* film of tetragonal CuAlS2 (101) on trigonal SnS2 (0001): ML-r²SCAN+rVV10 (remark: this method failed a lab check) work of separation 0.26 J m-2
* film of cubic ZrIr3 (100) on cubic SrS (100): ML-r²SCAN+rVV10 (remark: this method failed a lab check) work of separation 1.60 J m-2
* R-3m HgIn(10-14) on F-43m CuI(110): ML-r²SCAN+rVV10 (remark: this method failed a lab check) work of separation 0.48 J m-2
* film of rhombohedral GaF3 (01-12) on cubic CdTe (100): ML-r²SCAN+rVV10 (remark: this method failed a lab check) work of separation 0.60 J m-2
* film of tetragonal YSi2 (001) on cubic ZrRu (100), lattice match 2: ML-r²SCAN+rVV10 (remark: this method failed a lab check) work of separation 4.67 J m-2
* film of cubic K2O (111) on cubic SrF2 (110), lattice match 4: ML-r²SCAN+rVV10 (remark: this method failed a lab check) work of separation 0.66 J m-2
* Pnma Cr3C2(001) on Cmc21 SrBi2Ta2O9(100): ML-r²SCAN+rVV10 (remark: this method failed a lab check) work of separation 3.17 J m-2
* film of orthorhombic SrCaSn (100) on 4H SiC (0001)A: ML-r²SCAN+rVV10 (remark: this method failed a lab check) work of separation 2.27 J m-2
* film of NiAs-type RhTe (10-11) on trigonal Nd2O2S (0001): ML-r²SCAN+rVV10 (remark: this method failed a lab check) work of separation 0.76 J m-2
* film of Td-WTe2 (001) on orthorhombic Sc2Se3 (001): ML-r²SCAN+rVV10 (remark: this method failed a lab check) work of separation 0.31 J m-2
* film of orthorhombic AuSn4 (110) on trigonal Pd3P2S8 (0001): ML-r²SCAN+rVV10 (remark: this method failed a lab check) work of separation 0.23 J m-2
* I41/amd TaBO4(110) on Fd-3m Si(100): ML-r²SCAN+rVV10 (remark: this method failed a lab check) work of separation 1.23 J m-2
* film of rhombohedral Bi (0001) on tetragonal BaMoO4 (001): ML-r²SCAN+rVV10 (remark: this method failed a lab check) work of separation 0.32 J m-2
* film of orthorhombic SrN6 (011) on hexagonal perovskite Ba5Ta4O15 (0001): ML-r²SCAN+rVV10 (remark: this method failed a lab check) work of separation 0.45 J m-2
* film of cubic CrN (100) on rhombohedral CuAlO2 (01-12): ML-r²SCAN+rVV10 (remark: this method failed a lab check) work of separation 2.07 J m-2
* film of orthorhombic ScGe2 (021) on 2H-AgAlO2 (10-10): ML-r²SCAN+rVV10 (remark: this method failed a lab check) work of separation 1.22 J m-2